Rough figures, taken from calculations and perturbed at random.

Applied to In0.125Al0.6875Ga0.1875As0.5625P0.4375/In0.4375Al0.5625P on GaAs(001), approximate HSE06 with spin–orbit coupling gives the conduction-band offset (In0.4375Al0.5625P minus In0.125Al0.6875Ga0.1875As0.5625P0.4375) as 0.19 eV.
For Be dissolved in Ir at 900 K, the approximate r2SCAN strongest segregation energy is about -1.23 eV.
Checked the approximate HSE06 with spin–orbit coupling conduction-band offset (In0.0625Al0.125Ga0.8125As minus In0.375Al0.625As0.6875P0.3125) for In0.375Al0.625As0.6875P0.3125/In0.0625Al0.125Ga0.8125As on GaAs(001) and got about 0.09 eV.
For a crystalline MoZrC2/amorphous alumina stack, with 7 interfacial O atoms per nm² (remark: a learned potential made the glass), we find the approximate r2SCAN unrelaxed interfacial separation energy per unit area to be about 1.73 J/m^2.
Applied to the (F_{O} + N_{O}) complex in anatase titania, approximate HSE06 gives the complex binding energy (positive if bound) for n-type limit, E_F = E_c as 0.4 eV.
Using approximate dielectric-dependent hybrid with spin–orbit coupling, we find that the conduction-band offset (β-Al0.25Ga1.75O3 minus β-Al0.25In0.5Ga1.25O3) for the β-Al0.25In0.5Ga1.25O3/β-Al0.25Ga1.75O3 interface, coherently strained to (010)-oriented β-Ga2O3 is about 0.50 eV.
Method: approximate r²SCAN+rVV10; property: interface separation energy; structure: R-3c Ti2O3(0001) on P63/mmc Li3P(10-10) (remark: this method failed a lab check: work of separation); value: about 1.41 J/m^2.
